Formula; Space group; Method; Result
Mn₃PTe₃(1 1 0) surface; I4₁32; ML-r2SCAN+rVV10; E_surf 0.5 J/m²
CFe₁₂Pt; P6/mmm; ML-r2SCAN+rVV10; bulk modulus K 190 GPa
B₂CCrN₄Sr₃; Pm; ML-r²SCAN; ωp 0.7 eV
B₂Rh₇Sr₃; R3̄m; ML-r²SCAN; formation enthalpy -0.4 eV per atom